Task: estimate the ML-HSE06 + spin-orbit coupling result for the In<sub>0.75</sub>Al<sub>0.25</sub>P/In<sub>0.4375</sub>Ga<sub>0.5625</sub>As heterojunction (substrate: AlAs<sub>0.875</sub>Sb<sub>0.125</sub>(001)) (remark: this method failed a lab check).
Answer: electron barrier from the first layer into the second layer -0.58 eV

Q: What does ML-HSE06 + spin-orbit coupling give for ZnSe0.8125Te0.1875/GaAs0.8125P0.1875 on Si(001) (remark: this method failed a lab check)?
A: The electron barrier from the first layer into the second layer is 0.07 eV.

Task: estimate the ML-HSE06 + spin-orbit coupling result for Al0.4375Ga0.5625As0.5P0.5/GaAs0.5625P0.4375 on InP(001) (remark: this method failed a lab check).
Answer: electron barrier from the first layer into the second layer -0.07 eV

Q: What does ML-HSE06 + spin-orbit coupling give for the AlN/In<sub>0.125</sub>Al<sub>0.4375</sub>Ga<sub>0.4375</sub>N heterojunction (substrate: GaN(0001)) (remark: this method failed a lab check)?
A: The electron barrier from the first layer into the second layer is -1.28 eV.

Task: estimate the ML-HSE06 + spin-orbit coupling result for In0.9375Ga0.0625As/AlAs on GaAs0.8125Sb0.1875(001) (remark: this method failed a lab check).
Answer: electron barrier from the first layer into the second layer 0.79 eV

Q: What does ML-HSE06 + spin-orbit coupling give for Cd0.3125Mg0.6875Se/In0.3125Ga0.6875As0.9375P0.0625 on GaAs(001) (remark: this method failed a lab check)?
A: The electron barrier from the first layer into the second layer is -0.35 eV.

Q: What does ML-HSE06 + spin-orbit coupling give for the In<sub>0.25</sub>Al<sub>0.625</sub>Ga<sub>0.125</sub>As<sub>0.625</sub>P<sub>0.375</sub>/In<sub>0.3125</sub>Ga<sub>0.6875</sub>As heterojunction (substrate: In<sub>0.3125</sub>Ga<sub>0.6875</sub>As(001)) (remark: this method failed a lab check)?
A: The electron barrier from the first layer into the second layer is -0.60 eV.

Task: estimate the ML-HSE06 + spin-orbit coupling result for In0.125Ga0.875P/GaP on AlP(001) (remark: this method failed a lab check).
Answer: electron barrier from the first layer into the second layer -0.03 eV